Output of a DFT surrogate for possibly hypothetical materials.

crystal  symmetry  theory  adsorption energy E_ads of H at the HSE06 level [eV]
(111)-oriented RhCo surface  #63  an ML model of the study of adsorption in HSE06 (starting from r2SCAN's structures)  -0.62